{"formula": "Ba₂CeBe₂As₄", "sg": "C2/m, No. 12", "xc": "ML-r²SCAN+rVV10", "hole mass [m_e]": 0.79}
{"formula": "amorphous Hf₀.₄₁La₀.₃₉Lu₀.₂O₁.₇₁", "xc": "ML-DFT (r2SCAN)", "remark": "a learned potential made the glass", "static dielectric constant": 20.7}
{"formula": "Fm-3m Al(100) on R-3m RbNdS2(0001)", "xc": "ML-r²SCAN+rVV10", "remark": "this method failed a lab check", "work of separation [J/m²]": 0.24}
{"formula": "Hf5In2B8", "sg": "Immm", "xc": "ML-DFT (r2SCAN)", "bulk modulus [GPa]": 160}